Estimates for ideal, clean interfaces

When P-3m1 CaCd2P2(0001) on P63mc GaN(0001)B is calculated with estimated r2SCAN+rVV10, the work of separation is 1.7 J/m². We ran estimated r2SCAN+rVV10 on Pb<sub>3</sub>O<sub>4</sub>(110) (Pbam) grown on Li<sub>2</sub>CeP<sub>2</sub>(0001) (P-3m1) and found that its work of separation is 0.8 J/m². When P63/mmc Tm(0001) on Pbam Y4C5(010) is calculated with estimated r2SCAN+rVV10, the work of separation is 3 J/m². When Cmcm Pd3Te2(110) on P63mc PbI2(0001) is calculated with estimated r2SCAN+rVV10 (remark: this method failed a lab check: work of separation), the work of separation is 0.2 J/m². We ran estimated r2SCAN+rVV10 on CuAlSe<sub>2</sub>(110) (I-42d) grown on BiFeO<sub>3</sub>(11-20) (R3c) and found that its work of separation is 1.6 J/m². We ran estimated r2SCAN+rVV10 on RuSb<sub>2</sub>(010) (Pnnm) grown on Bi<sub>2</sub>O<sub>2</sub>Se(112) (I4/mmm) and found that its work of separation is 0.6 J/m². We ran estimated r2SCAN+rVV10 on FeB(210) (Pnma) grown on Cd(10-10) (P6<sub>3</sub>/mmc) and found that its work of separation is 1.7 J/m². When P63mc ZnO(10-10) on Fm-3m NaH(100) is calculated with estimated r2SCAN+rVV10, the work of separation is 1.1 J/m². When Cr<sub>3</sub>C<sub>2</sub>(100) (Pnma) grown on BaO(100) (Fm-3m) is calculated with estimated r2SCAN+rVV10 (remark: this method failed a lab check: work of separation), the work of separation is 1.2 J/m². When I4/mcm Ni2B(211) on Fm-3m TaN(100) is calculated with estimated r2SCAN+rVV10, the work of separation is 3.5 J/m². We ran estimated r2SCAN+rVV10 on Hf<sub>2</sub>Si(001) (I4/mcm) grown on LaPt<sub>2</sub>(111) (Fd-3m) and found that its work of separation is 3.4 J/m². When YCuS<sub>2</sub>(100) (Pnma) grown on SrP(10-10) (P-62m) is calculated with estimated r2SCAN+rVV10, the work of separation is 1 J/m². When Pm-3m LaSn3(110) on Pm-3m SrHg(111) is calculated with estimated r2SCAN+rVV10, the work of separation is 1.5 J/m².